Machine-learning estimates, not calculations

ML-HSE06 run on bixbyite In2O3, As on O's site next to Ge on In's site finished: binding energy (attraction positive) for As_O(+5) + Ge_In(+1) → As_O–Ge_In(+6) = -0.91 eV
surrogate HSE06 run on 4H-SiC, Au in place of one C atom next to a N_i interstitial finished: stabilization energy of the pair in Au_C(+1) + N_i(0) → Au_C–N_i(+1) = 1.53 eV
ML-estimated HSE06 run on zinc-blende GaAs, Ca in place of one Ga atom paired with Li at a Ga site finished: binding energy (positive if they attract) (Ca_Ga(-1) + Li_Ga(-1) → Ca_Ga–Li_Ga(-2)) = -0.04 eV
ML-HSE06 run on molybdenite (MoS2) (P63/mmc), nearest-neighbour configuration of the Mo monovacancy and an extra Cl atom between lattice sites finished: fixed-charge binding energy for v_Mo(-2) + Cl_i(+1) → v_Mo–Cl_i(-1) = 2.49 eV
ML-HSE06 run on zinc-blende BAs, nearest-neighbour configuration of Al at a site normally held by B and Be substituting for B finished: binding energy at E_F = the valence band's top = 0.08 eV
ML-predicted HSE06 run on hafnon, HfSiO4, nearest-neighbour pair of N occupying one O site and Sc substituting for Si finished: complex binding energy with E_F at the conduction band's bottom = -0.95 eV
ML-estimated HSE06 run on monoclinic ZrO2, complex of C on the O site and a Na interstitial finished: pair binding energy (C_O(+3) + Na_i(+1) → C_O–Na_i(+4)) = -0.39 eV
ML-predicted HSE06 run on 2H-WSe2 (P63/mmc), Cl atom at an interstitial site beside Te in place of one Se atom finished: binding energy when E_F lies at the conduction band's bottom = 0.09 eV